# Surrogate-model predictions for real and hypothetical materials (not simulated directly)

compound & symmetry & theory & plasma frequency ω$_p$ [eV] \\
\hline
orthorhombic Ga$_2$Ag$_3$Mg & Cmmm, orthorhombic & ML-r²SCAN & 7.38 \\
orthorhombic InAlSr$_2$Ge$_2$Te & Cmm2, orthorhombic & ML-r²SCAN & 1.40 \\
monoclinic Rh$_4$Ba$_4$Si$_3$ & C2/c, monoclinic & ML-r²SCAN & 2.02 \\
Fe3Si3Al2 & Pmmm & ML-r²SCAN & 2.22 \\